{"compound": "cubic Fe3SnC", "space_group": "#221", "method": "ML-r2SCAN meta-GGA", "electrical resistivity at 300 K [μΩ cm]": 45.9}
{"compound": "monoclinic BaPbZr2S6", "space_group": "#11", "method": "ML-r²SCAN+rVV10", "hole effective mass [m_e]": 1.01}
{"compound": "InP/In0.3125Al0.6875As0.5Sb0.5 heterojunction on a (001) GaSb substrate", "method": "ML-HSE06+SOC", "remark": "this method failed a lab check", "electron barrier from the first layer into the second layer [eV]": 0.67}
{"compound": "tetragonal YCr2Si2C", "space_group": "#123", "system": "(001)-oriented surface", "method": "ML-r2SCAN meta-GGA", "work function φ [eV]": 2.94}
{"compound": "BeW6O12", "space_group": "R-3", "system": "at 300 K", "method": "ML-r²SCAN+U", "lattice thermal conductivity κl in the absence of isotopic disorder [W/(m K)]": 16.3}
{"compound": "monolayer ZrNCl on Cu3Au(111)", "method": "ML-r²SCAN+rVV10 with HSE06 band edges", "remark": "this method failed a lab check", "n-type Schottky barrier height [eV]": 0.23}
{"compound": "monoclinic Ge18PN23", "space_group": "#6", "method": "ML-HSE06 hybrid DFT", "estimated Eg [eV]": 2.94}
{"compound": "Cu2CdSnSe2S2", "space_group": "C2", "system": "Tb-on-Cu substitution, in the growth limit that most favours this defect", "method": "ML-r²SCAN with HSE06 band edges", "remark": "further charges may be stable", "defect formation energy with EF halfway between the VBM and CBM [eV]": 2.10}
{"compound": "monoclinic Ag2ZnSiSeS3", "space_group": "#8", "method": "ML-HSE06 hybrid DFT", "ε_inf": 5.72}
{"compound": "melt-quenched amorphous ZrYON (28.1 at.% Zr, 10.4 at.% Y, 40.6 at.% O and 20.9 at.% N)", "method": "ML-r2SCAN meta-GGA", "remark": "a learned potential made the glass", "static relative permittivity": 25.5}
{"compound": "triclinic C22H24N4NiO8", "space_group": "#2", "system": "point defect V_H^×, H-rich chemical potentials", "method": "ML-r²SCAN+rVV10", "defect formation enthalpy ΔHf [eV]": 1.90}
{"compound": "rock salt-structured BaO(110)–V(110) interface", "method": "ML-r²SCAN+rVV10", "remark": "this method failed a lab check", "separation work [J m⁻²]": 2.06}